Estimated by a model fitted to DFT

Q: What does ML-estimated r2SCAN+rVV10 give for CuGaS2(101) with a Nb4O5(100) overlayer (remark: this method failed a lab check: work of separation)?
A: The work of separation is 2.21 J/m².

Task: estimate the ML-estimated r2SCAN+rVV10 result for Ta2C(0001) with a ZrGe(010) overlayer.
Answer: work of separation 3.81 J/m²

Q: What does ML-estimated r2SCAN+rVV10 give for Re(0001) on Si-terminated A15-type V3Si(111) (remark: this method has passed no lab check, and failed one on pairs that react)?
A: The work of separation is 4.91 J/m².

Q: What does ML-estimated r2SCAN+rVV10 give for Bi(01-12) with an YRh2(110) overlayer?
A: The work of separation is 2.45 J/m².

Q: What does ML-estimated r2SCAN+rVV10 give for Fm-3m ScB12(110) on Pn-3m Cu2O(110) (remark: this method failed a lab check: work of separation)?
A: The work of separation is 2.57 J/m².

Q: What does ML-estimated r2SCAN+rVV10 give for Yb(111) with a TaC(100) overlayer?
A: The work of separation is 2.24 J/m².

Q: What does ML-estimated r2SCAN+rVV10 give for P-62m TaN(10-11) on Im-3m Nb(110)?
A: The work of separation is 4.15 J/m².

Task: estimate the ML-estimated r2SCAN+rVV10 result for HfC(100) with an YAg(100) overlayer.
Answer: work of separation 2.45 J/m²

Q: What does ML-estimated r2SCAN+rVV10 give for Ti3Al(0001) with a Rh2P(110) overlayer?
A: The work of separation is 4.33 J/m².

Task: estimate the ML-estimated r2SCAN+rVV10 result for MgSe2(110) with a ZrB2(10-11) overlayer (remark: this method failed a lab check: work of separation).
Answer: work of separation 1.95 J/m²

Q: What does ML-estimated r2SCAN+rVV10 give for Mo5Ge3(101) with a WC(11-20) overlayer?
A: The work of separation is 5.17 J/m².

Task: estimate the ML-estimated r2SCAN+rVV10 result for I4/mmm TiAl3(112) on I4/mmm Mn2Au(001).
Answer: work of separation 3.02 J/m²

Task: estimate the ML-estimated r2SCAN+rVV10 result for K(100) with a NbB2(0001) overlayer.
Answer: work of separation 1.46 J/m²

Q: What does ML-estimated r2SCAN+rVV10 give for CdAs2O6(10-10) with a Nb5Se4(110) overlayer (remark: this method failed a lab check: work of separation)?
A: The work of separation is 1.88 J/m².

Task: estimate the ML-estimated r2SCAN+rVV10 result for PbSe(100) with a NbAu2(10-11) overlayer (remark: this method failed a lab check: work of separation).
Answer: work of separation 1.45 J/m²

Q: What does ML-estimated r2SCAN+rVV10 give for Pm-3m TbHg(100) on Pm-3m SrZrO3(100) (remark: this method failed a lab check: work of separation)?
A: The work of separation is 1.68 J/m².

Task: estimate the ML-estimated r2SCAN+rVV10 result for Ta3B2(110) with a Cr3Si(100) overlayer.
Answer: work of separation 5.17 J/m²

Q: What does ML-estimated r2SCAN+rVV10 give for Ni3Si(111) with a TaIr3(111) overlayer?
A: The work of separation is 4.76 J/m².

Q: What does ML-estimated r2SCAN+rVV10 give for B13C2(01-15) with a ThTe(110) overlayer?
A: The work of separation is 3.05 J/m².

Q: What does ML-estimated r2SCAN+rVV10 give for Pnma Ni2Si(001) on Pca21 HfO2(210) (remark: this method failed a lab check: work of separation)?
A: The work of separation is 1.75 J/m².

Task: estimate the ML-estimated r2SCAN+rVV10 result for ZrB12(111) with an YPt2(111) overlayer.
Answer: work of separation 4.75 J/m²

Task: estimate the ML-estimated r2SCAN+rVV10 result for CaIr2P2(10-10) with a Ti5Si4(101) overlayer (remark: this method failed a lab check: work of separation).
Answer: work of separation 2.62 J/m²

Task: estimate the ML-estimated r2SCAN+rVV10 result for Pm-3m Ba3SnO(110) on Fd-3m YIr2(110).
Answer: work of separation 1.87 J/m²

Q: What does ML-estimated r2SCAN+rVV10 give for Cu(111) on TiAl-terminated antiperovskite-type Ti3AlC(001) (remark: this method has passed no lab check, and failed one on pairs that react)?
A: The work of separation is 3.07 J/m².